At the ML-r²SCAN+rVV10 with HSE06 band edges level, P63/mmc Hf2S(0001) on P63/mmc MoTe2(0001) (remark: this method failed a lab check) shows a Schottky barrier height for electrons of 0.42 eV.
At the ML-r²SCAN+rVV10 level, tin dichloride (Fm3̄m) shows a shear modulus of 13.6 GPa.